| formula | functional | remark | Schottky barrier to the conduction band [eV] |
|---|---|---|---|
| Pm-3m HoMg(100) on P4mm BaTiO3(100) | ML-r2SCAN+rVV10 with HSE06 band edges | this method failed a lab check; 4f levels left out | 0.07 |
| Fe4N(100) on top of ScF3(100) | ML-r2SCAN+rVV10 with HSE06 band edges | this method failed a lab check | 2.12 |
| Zr(0001) on top of BaO2(001) | ML-r2SCAN+rVV10 with HSE06 band edges | this method failed a lab check | 1.68 |
| Pd4Se(100) on top of SrGa2Te4(010) | ML-r2SCAN+rVV10 with HSE06 band edges | this method failed a lab check | 0.09 |